AsHF2 (P212121) by ML-r2SCAN+rVV10 => mean electron effective mass 1.53 electron masses
Cs2PdCl4 (cesium tetrachloropalladate(II)) (P4/mmm) by ML-r2SCAN+rVV10 => mean electron effective mass 1.41 electron masses
K2NaVCl6 (Fm-3m) by ML-r2SCAN+U+rVV10 => mean electron effective mass 7.9 electron masses
Ba6OSe3S2 (Pm), carriers: electrons by ML-HSE06 with spin-orbit coupling where it matters, over all directions => mean electron effective mass 0.53 electron masses
Mg4Sc4SnBi2O15 (P-1) by ML-r2SCAN+rVV10 => mean electron effective mass 1.10 electron masses
Dy(NO3)3 (P21/c) by ML-r2SCAN+rVV10 => mean electron effective mass 3.9 electron masses
RbCuNpS3 (Cmcm) by ML-DFT-r2SCAN => mean electron effective mass 3.7 electron masses
MgInMoF6 (P-31c) by ML-r2SCAN+U => mean electron effective mass 1.01 electron masses
C15H20N2O (Cc) by ML-DFT-r2SCAN => mean electron effective mass 6.2 electron masses
Ac2O2(O2) (C2/m) by ML-DFT-r2SCAN => mean electron effective mass 0.82 electron masses
Ba3PNF14 (P-1) by ML-DFT-r2SCAN => mean electron effective mass 25.0 electron masses
Cu3Hf2O8 (P-1) by ML-r2SCAN+U => mean electron effective mass 2.63 electron masses